Approximate values: calculated results with some random noise added.

Approximate r²SCAN predicts the unrelaxed work of separation for W3Al in contact with SiO2 (remark: a learned potential made the glass) to be 0.63 J/m².
The short answer is that the approximate r²SCAN unrelaxed work of separation for largely disordered Ru3Pb in contact with HfO2, with 2 O/nm² at the interface (remark: a learned potential made the glass) is about 2.24 J/m².
The short answer is that the approximate r2SCAN+rVV10 unrelaxed work of separation for monolayer ZrSe2 supported on W(100) is about 2.44 J/m².
The approximate r2SCAN+rVV10 number for the unrelaxed work of separation of monolayer PdSe2 supported on Rh(100) (remark: the sheet didn't stay whole) is 2.2 J/m².
We report the approximate r2SCAN+rVV10 unrelaxed work of separation for monolayer WS2 on Pb(100) as 0.4 J/m².
Within approximate r²SCAN, the unrelaxed work of separation for crystalline NbW on amorphous Al2O3 with 7 O/nm² between them (remark: a learned potential made the glass) comes to about 1.1 J/m².
Approximate r2SCAN+rVV10 | monolayer WSi2N4 supported on Pt(111) | unrelaxed work of separation | 0.17 J/m²
